Estimated by a model fitted to DFT

| Crystal | Theory | Remark | Result |
|---|---|---|---|
| Pt(100) [Fm$\bar{3}$m]/BaNb$_4$O$_6$(100) [P4/mmm] | surrogate r2SCAN+rVV10 | - | work of interfacial separation 4.2 J m⁻² |
| Ag(111) on MoN(0001) (δ-MoN structure) | surrogate r2SCAN+rVV10 | this method has passed no lab check, and failed one on pairs that react | work of separation (WoS) 1.8 J m⁻² |